Properties predicted by machine learning for known or invented materials (not calculations):

We ran ML-r2SCAN on the (100) face of Li5Ga10Nb3V2N20 (space group P2_1) and found that its E_vac − E_VBM is 5.16 eV.
We ran ML-r²SCAN+rVV10 on the (11-20) surface of CsAsTe2 (space group R3m) and found that its E_vac − E_VBM is 4.18 eV.